Properties predicted by machine learning for real and hypothetical materials

ML-DFT (r2SCAN) run on amorphous Hf63Zr27Si10 oxide (remark: a learned potential made the glass) finished: low-frequency dielectric constant = 18.5
ML-DFT (r2SCAN) run on (102)-oriented tetragonal Na9Si3Se8S4 surface (space group P42/nmc) finished: energy of adsorption of NH3 (r²SCAN meta-GGA) = -0.98 eV
ML-DFT (r2SCAN) run on (010)-oriented orthorhombic PtSnP surface (space group Pca21) finished: r²SCAN adsorption energy of O = 0.52 eV
ML-r²SCAN+rVV10 with HSE06 band edges run on AgMgSeI (space group Pca21), Ag on Se's site, in the growth that favours it most (remark: further charges may be stable) finished: formation energy for EF in the middle of the band gap = 2.24 eV
ML-r²SCAN+rVV10 with HSE06 band edges run on Zn(0001) in contact with Cu2O(111) finished: Schottky barrier to the conduction band = 0.98 eV
ML-r²SCAN+rVV10 run on triclinic Mn2Sb4As2Se6S5 (space group P-1) finished: CBM effective mass = 0.71 m_0
ML-DFT (r2SCAN) run on tetragonal ThSc2Si (space group I4/mmm) finished: predicted VBM–CBM gap = 0.00 eV
ML-r²SCAN and r²SCAN+rVV10 run on tetragonal Ge2W2Se6SO (space group P42/nmc) finished: optical dielectric constant = 9.2
ML-DFT (r2SCAN) run on amorphous SiO2/HfO2 with an oxide layer of 75% Eu and 25% P (remark: a learned potential made the glass; this method failed a lab check; the HfO2 is largely crystalline) finished: shift in threshold voltage = -0.417 V
ML-r²SCAN+rVV10 run on rhombohedral Cs3BS3 (space group R-3c) finished: CBM effective mass = 2.14 m_0
ML-DFT (r2SCAN) run on tetragonal Ru5Sn2Ge (space group I4/mmm), neutral ruthenium vacancy defect (v_Ru), Ru-rich finished: defect formation energy = -0.07 eV
ML-DFT (r2SCAN) run on (112)-oriented monoclinic ScAu6 surface (space group C2/c) finished: specific surface energy = 1.03 J/m^2